These calculated values have been blurred a little, so none is exact.

In the approximate HSE06+SOC description of Sb for Ge in the film (site 3, with 1 Ti and 3 Si as neighbours) at a contact of amorphous Ti0.50(Si,Ge)0.50 on Si0.5Ge0.5, sample 7, the segregation energy from the bulk is about -1.1 eV.
Going by approximate HSE06 hybrid DFT, the migration barrier (along [0 1 1]) for N_i diffusion in diamond-cubic silicon (q=+1) (remark: The lowest form's or the saddle's largest moves, in the smaller cell and then in HSE06, add up to over 0.8 Å, so HSE06's value is less sure) should be 1.51 eV.
In the approximate LDA (Quantum ESPRESSO, on a learned potential's structure) description of the S-doped Cu Σ5(210) GB (tight-site substitution), the segregation energy per defect is -1.30 eV.
Question: For the Sc_Mg-Sc_Mg associate in rock salt magnesia, what is the binding energy (positive if they attract) (Sc_Mg(0) + Sc_Mg(0) → Sc_Mg–Sc_Mg(0)) in approximate HSE06 hybrid DFT? Answer: about 1.01 eV.
For the S_Si defect coordinated to 2 Ti and 3 Si at site 1 in plane 1 of Si/a-Ti0.33Si0.67 junction sample 1, the approximate r2SCAN (Ansatz, unrelaxed) segregation energy from the bulk is -1.05 eV.
The conduction offset (film less substrate) obtained with approximate r2SCAN+rVV10 with HSE06 band edges for orthorhombic Y3TaO7(110) with an orthorhombic AgCu2PS4(010) overlayer is about -0.78 eV.
With the approximate r2SCAN meta-GGA functional, the segregation energy (from the interior of Al0.5Ga0.5As) for Bi replacing As at the interface between Al0.5Ga0.5As and the GaAs(001) substrate (1.56 × 10¹⁴ atoms per square centimeter) works out to -0.1 eV.
Modelling the V_C-V_C associate in cubic diamond (carbon) with approximate HSE06 hybrid DFT, one finds that the binding energy (positive if they attract) (Fermi level at the conduction band's bottom) is about 1.91 eV.
In approximate HSE06 hybrid DFT, the migration barrier (within the (0 0 1) plane) associated with O_i diffusion in hexagonal boron nitride (q=0) is 0.69 eV.
